MgCd2O3 (space group Cc) / ML-r²SCAN shifted to the HSE06 gap / onset of direct absorption at 1 per μm: 2.08 eV
Cu₂HgSbSe₄ (space group I4̄2m, no. 121) / ML-r2SCAN / volume: 25.5 Å³ per atom
Ba₃CaAg₄P₄ (space group P1, no. 1), C_P center, under the most favorable growth conditions for the defect / ML-r²SCAN with HSE06 band edges (remark: further charges may be stable) / formation energy with Fermi level at valence band top (charge 0): 3.69 eV
InGaAs₂ (110) contacted by Au₅Sn / ML-r²SCAN with HSE06 band edges (remark: this method failed a lab check) / hole barrier: 0.41 eV